film of Pm3̄m HoHg(110) on C2/m Al₂O₃(100) by ML-r2SCAN+rVV10 (remark: this method failed a lab check) → W_sep 0.85 J m⁻²
ZrC on top of 4H-SiC(0001) by ML-r2SCAN with HSE06 band edges (remark: this method failed a lab check) → Schottky barrier Φn 1.80 eV
Sr0.5Ca0.5HfO3/Ca0.5Pb0.5Sn0.25Ti0.75O3 on LSAT(001) by an ML model of a dielectric-dependent hybrid+SOC (remark: this method failed a lab check) → valence band offset ΔEv (positive if lower in Ca₀.₅Pb₀.₅Sn₀.₂₅Ti₀.₇₅O₃) -1.66 eV
In2S [P63/mmc] by ML-optB86b-vdW → predicted energy band gap 0.00 eV
Pnma YB₄(100) covered by Pm3̄m NdHg(110) by ML-r2SCAN+rVV10 with HSE06 band edges (remark: this method failed a lab check; 4f levels left out) → Schottky barrier Φn 0.78 eV
MgSiO3 [Pbcn] by ML-r2SCAN meta-GGA → static dielectric constant κ 7.1
NaSrSbO₄ [I4̄] by ML-r2SCAN meta-GGA → enthalpy of formation -2.09 eV atom⁻¹
Cu₂ZrO₅ [C2/m] by ML-r2SCAN+U (remark: without LO-TO splitting) → highest-frequency Γ mode without LO–TO splitting 874 cm^-1
Sc₆Ga₉Re₃Ag₅Sn [R3] by ML-r2SCAN meta-GGA → plasma frequency ωp 2.26 eV
Zn impurity in Mo at T = 750 K by ML-r2SCAN meta-GGA → grain boundary segregation free energy -0.54 eV
In₀.₁₂₅Al₀.₁₈₇₅Ga₀.₆₈₇₅As/GaAsSb (6.25% Sb) heterojunction, (001) orientation, at the in-plane lattice constant of GaAs by ML-HSE06+SOC (remark: this method failed a lab check) → valence band offset ΔEv (positive if lower in GaAs₀.₉₃₇₅Sb₀.₀₆₂₅) -0.17 eV
amorphous Al52B33Si15 oxynitride with 35% N by ML-r2SCAN+rVV10 (remark: a learned potential made the glass) → Young's modulus E 141 GPa
Nb₂Co₃Ir₃ [Pmmm], (011) facet by ML-RPBE → DFT (RPBE) adsorption energy for N* -0.87 eV
Ba₄Sr₂La₂Mn₄ZnO₁₈ [P1̄] by ML-r2SCAN+U → bulk modulus K 135 GPa
SrNiCu₂O₄ [Cmmm] by ML-HSE06 hybrid DFT → enthalpy of formation -1.34 eV atom⁻¹
KTm₂GaSe₂S₃ [P6₃/mmc] by ML-r2SCAN meta-GGA → shear modulus μ 18.7 GPa
AgMgVS₄ [Pnma] by ML-r2SCAN+U → enthalpy of formation -0.90 eV atom⁻¹
TmMoSb₄ [Cm] by ML-r2SCAN+rVV10 → shear modulus μ 50 GPa
Pca2₁ Bi₂MoO₆(100)/Fm3̄m ZrO₂(111) interface by ML-r2SCAN+rVV10 with HSE06 band edges → valence band offset ΔEv (positive if lower in ZrO₂) 0.09 eV
amorphous Ge55Se9Sn10Te26 by ML-r2SCAN+rVV10 (remark: a learned potential made the glass) → formation energy 0.04 eV atom⁻¹
InGaAs (62.5% In)/GaSb heterojunction, (001) orientation, at the in-plane lattice constant of GaAs₀.₂₅Sb₀.₇₅ by ML-HSE06+SOC (remark: this method failed a lab check) → valence band offset ΔEv (positive if lower in GaSb) -0.64 eV
Ba₂La₄In₂PtRh [P4/mmm] by ML-r2SCAN meta-GGA → enthalpy of formation -0.64 eV atom⁻¹
Fr6Te2S [I4/mmm] by ML-r2SCAN+rVV10 (remark: without LO-TO splitting) → highest-frequency Γ mode without LO–TO splitting 155 cm^-1
Hf₄N [C2/m], (311̄) facet by ML-r2SCAN meta-GGA → vacuum work function 3.87 eV
Os6S [P-31c], (11-23) surface by ML-r2SCAN meta-GGA → vacuum work function 5.11 eV
RhTe on top of CdZnTe₂(110) by ML-r2SCAN meta-GGA → interfacial energy 0.48 J m⁻²
LaIn₂Si [P4/mmm] by ML-r2SCAN meta-GGA → bulk modulus K 61 GPa
ScGa₂Si₆Bi₅O₂₄ [Cmm2] by ML-r2SCAN meta-GGA → electronic part of the relative permittivity (εel) 3.87
amorphous As oxynitride with 24% N by ML-r2SCAN meta-GGA (remark: a learned potential made the glass) → predicted electronic band gap taking tail states into account 2.47 eV
BaMn3S4 [P2/c] by ML-r2SCAN meta-GGA (remark: without LO-TO splitting) → highest-frequency Γ mode without LO–TO splitting 330 cm^-1
(SiO₂)₀.₅₁₂(P₂O₅)₀.₂₅(TiO₂)₀.₂₃₇ glass by ML-r2SCAN meta-GGA (remark: a learned potential made the glass) → zero-frequency dielectric constant 6.12
Fm3̄m BaTe(100)/Cmcm La₃TaO₇(110) interface by ML-r2SCAN+rVV10 with HSE06 band edges → valence band offset ΔEv (positive if lower in La₃TaO₇) 1.83 eV